Surrogate-model predictions

Ti2GaC (0001)/ZrH2 (101) junction by ML-estimated r2SCAN+rVV10 → ideal work of separation (W_sep) 3.12 J m⁻²
TiW (100) [bcc (100)]/SrMg2N2 (0001) junction by ML-estimated r2SCAN+rVV10 (remark: this method failed a lab check: work of separation) → ideal work of separation (W_sep) 2.24 J m⁻²
Ni3Si (110)/Fe3Si (110) junction by ML-estimated r2SCAN+rVV10 → ideal work of separation (W_sep) 4.6 J m⁻²
PaAs2 (001)/Zr2InN (0001) junction by ML-estimated r2SCAN+rVV10 → ideal work of separation (W_sep) 3.19 J m⁻²
I4/m Ta4N5(001) on Fd-3m LiGa(100) by ML-estimated r2SCAN+rVV10 → ideal work of separation (W_sep) 1.8 J m⁻²
Pm-3m CoAl(100) on Fm-3m KCl(110) by ML-estimated r2SCAN+rVV10 (remark: this method failed a lab check: work of separation) → ideal work of separation (W_sep) 0.77 J m⁻²
Im-3m W(110) on I4/mcm TlInSe2(100) by ML-estimated r2SCAN+rVV10 (remark: this method failed a lab check: work of separation) → ideal work of separation (W_sep) 1.85 J m⁻²
CrB (010)/Ta2B (101) junction by ML-estimated r2SCAN+rVV10 → ideal work of separation (W_sep) 5.81 J m⁻²
Ti3AlN (100)/LaMg3 (100) junction by ML-estimated r2SCAN+rVV10 → ideal work of separation (W_sep) 1.77 J m⁻²
Im-3m Fe(110) on Pbam PbZrO3(001) by ML-estimated r2SCAN+rVV10 (remark: this method failed a lab check: work of separation) → ideal work of separation (W_sep) 1.47 J m⁻²
Al (110)/BaSnO3 (110) junction by ML-estimated r2SCAN+rVV10 (remark: this method failed a lab check: work of separation) → ideal work of separation (W_sep) 2.37 J m⁻²
BaI2 (001)/InSb (111)A junction by ML-estimated r2SCAN+rVV10 → ideal work of separation (W_sep) 0.35 J m⁻²